ML-r2SCAN meta-GGA gives the (111) facet of PdMn3 [#225] a surface energy of 1.65 J/m^2.